Properties predicted by machine learning for possibly hypothetical materials (not calculations):

1. Ge in Cu at 800 K: ML-r²SCAN ΔG_seg at grain boundaries -0.38 eV
2. Se solute in Al at 700 K: ML-r²SCAN ΔG_seg at grain boundaries -0.88 eV
3. Mg solute in Cu at 650 K: ML-r²SCAN ΔG_seg at grain boundaries -0.46 eV
4. Tc solute in Ti at 600 K: ML-r²SCAN ΔG_seg at grain boundaries -0.44 eV
5. Br in Ni at 700 K: ML-r²SCAN ΔG_seg at grain boundaries -1.25 eV
6. Cd solute in hcp Co at 600 K: ML-r²SCAN ΔG_seg at grain boundaries -0.59 eV
7. Sb solute in Au at 550 K: ML-r²SCAN ΔG_seg at grain boundaries -0.36 eV
8. H solute in hcp Co at 500 K: ML-r²SCAN ΔG_seg at grain boundaries -0.18 eV